Estimated by a model fitted to DFT

## tetragonal Nb₅Si₃ (110)/tetragonal Sn (110)
ML-r2SCAN+rVV10 results
work of separation: 2.97 J/m²